Surrogate-model predictions

compound & functional & remark & interface separation energy [J m-2] \\
\hline
LaH$_{2}$(110) [Fm$\bar{3}$m] on top of Pt$_{2}$Ge(10$\bar{1}$0) [P$\bar{6}$2m] & ML-estimated r²SCAN+rVV10 & - & 2.54 \\
Fm-3m Au(110) on Pnma Cr3C2(001) & ML-estimated r²SCAN+rVV10 & - & 3.18 \\
R-3c InF3(0001) on I-42d SiO2(101) & ML-estimated r²SCAN+rVV10 & - & 1.92 \\
P-62m Pd2Si(10-10) on P63mc AlN(11-20) & ML-estimated r²SCAN+rVV10 & this method failed a lab check: work of separation & 1.97 \\